Machine-learning estimates, not calculations

[surrogate HSE] zircon-type ZrSiO4, yttrium-gallium pair (Y_Zr–Ga_Si): pair binding energy (positive if bound) for (Ga_Si-Y_Zr)^{-2} formed from Ga_Si^{-1} + Y_Zr^{-1} = -0.37 eV
[surrogate HSE] 4H-SiC [P6_3mc], vanadium dopant on a silicon site complexed with a tin dopant on a silicon site: pair binding energy (positive if bound) for (Sn_Si-vanadium_Si)^{+1} formed from Sn_Si^{0} + vanadium_Si^{+1} = 0.12 eV
[estimated HSE] α-Al2O3 [R-3c], Te on O's site next to interstitial O: pair binding energy (positive if bound) for (Te_O-O_i)^{+4} formed from Te_O^{+3} + O_i^{+1} = 1.57 eV
[ML-predicted HSE] monoclinic Ga2O3, nitrogen-beryllium pair (N_i–Be_Ga): pair binding energy (positive if bound) for neutral pair from neutral constituents = 2.38 eV
[ML-predicted HSE] baddeleyite (ZrO2), scandium-cadmium pair (Sc_Zr–Cd_Zr): pair binding energy (positive if bound) for neutral pair from neutral constituents = 0.78 eV
[surrogate HSE] HfZrO4 [Pc], O on Hf's site next to Ta on Hf's site, an ordered alloy: pair binding energy (positive if bound) for neutral pair from neutral constituents = 2.02 eV
[ML-predicted r²SCAN] GeO2 [P42/mnm], In migration by the vacancy mechanism, rutile, on Ge's site, paired with a vacancy of Ge, charge -5: migration barrier = 2.52 eV
[estimated HSE] c-Si, copper-palladium pair (Cu_i–Pd_Si): pair binding energy (positive if bound) for (Pd_Si-Cu_i)^{-1} formed from Pd_Si^{-1} + Cu_i^{0} = 1.05 eV
[surrogate HSE] zinc-blende GaAs [F-43m], Y on Ga's site next to interstitial Cu (remark: shallow levels aren't counted): trap level E_t − E_v (+1/-1) = 1.33 eV
[ML-estimated HSE] alpha-Ge, chlorine-tellurium pair (Cl_i–Te_Ge): pair binding energy (positive if bound) for Fermi energy at mid-gap = 0.1 eV
[surrogate HSE] zinc-blende AlAs [F-43m], W on Al's site next to a vacancy of As: pair binding energy (positive if bound) for (W_Al-V_As)^{+2} formed from W_Al^{+1} + V_As^{+1} = 0.97 eV
[ML-HSE] wurtzite AlN [P63mc], C on N's site next to interstitial N: pair binding energy (positive if bound) for Fermi energy at mid-gap = 1.55 eV
[ML-estimated HSE] hexagonal La2O3 [P-3m1], yttrium-barium pair (Y_La–Ba_La): pair binding energy (positive if bound) for (Ba_La-Y_La)^{-1} formed from Ba_La^{-1} + Y_La^{0} = 0.11 eV
[ML-estimated HSE] HfO2 [Pca2_1], iron-iron pair (Fe_i–Fe_i): pair binding energy (positive if bound) for (Fe_i-Fe_i)^{-4} formed from Fe_i^{-2} + Fe_i^{-2} = 0.18 eV
[estimated r²SCAN] fcc Au [Fm-3m], strontium–vacancy pair moving on the gold sublattice: migration barrier = 1.17 eV
[ML-HSE] wurtzite GaN [P6_3mc], yttrium-lanthanum pair (Y_Ga–La_Ga): pair binding energy (positive if bound) for (La_Ga-Y_Ga)^{0} formed from La_Ga^{0} + Y_Ga^{0} = -0.05 eV